Estimates for ideal, clean interfaces

Q: What does ML-predicted r²SCAN+rVV10 give for K (100) deposited on Be (0001)?
A: The ideal work of separation is 0.93 J m-2.